{"compound": "Tl dissolved in Cu at 450 K", "method": "ML-r2SCAN", "free energy change per solute atom on segregation from the bulk to grain boundaries [eV]": -0.76}
{"compound": "Ag2CaHfF8", "space_group": "I-4", "method": "ML-r2SCAN", "remark": "without LO-TO splitting", "maximum zone-center phonon frequency (no LO-TO splitting) [cm^-1]": 500}
{"compound": "LaPdCu4 (10-10) surface", "space_group": "P-6m2", "method": "ML-r2SCAN", "surface energy per unit area [J/m²]": 1.30}
{"compound": "a-SiO2/a-HfO2 (oxide layer: 50% Al + 50% Sm)", "method": "ML-r2SCAN", "remark": "a learned potential made the glass; this method failed a lab check; the HfO2 is largely crystalline", "gate threshold voltage shift [V]": -0.253}
{"compound": "amorphous 41.8Al2O3–51.1SrO–7.1SiO2 (mol%)", "method": "ML-r2SCAN", "remark": "a learned potential made the glass", "E_form [eV atom⁻¹]": -3.18}
{"compound": "amorphous Si0.77La0.23O1.371N0.343", "method": "ML-r2SCAN", "remark": "a learned potential made the glass", "E_form [eV atom⁻¹]": -2.68}
{"compound": "BiGaO3/NaTa0.5Sb0.5O3 heterostructure, pseudomorphic on CaTiO3(001)", "method": "an ML model of a dielectric-dependent hybrid+SOC", "remark": "this method failed a lab check", "valence band offset (first layer relative to the second layer) [eV]": 1.79}
{"compound": "MnZn3CoSi6Ag5 (110) surface", "space_group": "I-4", "method": "ML-r2SCAN", "electron work function [eV]": 4.50}
{"compound": "ZnBeO2", "space_group": "I-42d", "system": "Au_i defect", "method": "an ML model of the study of a defect (r²SCAN, against HSE06's band edges)", "remark": "further charges may be stable", "energy of formation of the defect with the Fermi energy at the gap centre, in the growth limit that favours it [eV]": 6.32}
{"compound": "Ba8MgAu2", "space_group": "C2/m", "method": "ML-r2SCAN", "free-carrier plasma frequency [eV]": 1.50}
{"compound": "Ca6SnO8", "space_group": "Fm-3m", "system": "Ca_Sn defect, under the most favorable growth conditions for the defect", "method": "ML-r²SCAN with HSE06 band edges", "remark": "further charges may be stable", "defect formation energy at mid-gap [eV]": 1.80}
{"compound": "amorphous Si2Y2O7/4H-SiC interface", "method": "ML-r²SCAN with hybrid band edges", "remark": "a learned potential made the glass; this method failed a lab check", "conduction band offset (insulator relative to the semiconductor) [eV]": 1.59}